Rough figures, taken from calculations and perturbed at random

## baddeleyite-type hafnium(IV) oxide, Mg-Zr pair (Mg_Hf–Zr_Hf)
approximate HSE06 results
association energy for Mg_Hf[2-] + Zr_Hf[0] → (Mg_Hf-Zr_Hf)[2-] (> 0 is attractive): 0.2 eV

## α-aluminum(III) oxide, Mg-Zr pair (Mg_Al–Zr_Al)
approximate HSE06 results
association energy for Mg_Al[-] + Zr_Al[0] → (Mg_Al-Zr_Al)[-] (> 0 is attractive): 0.24 eV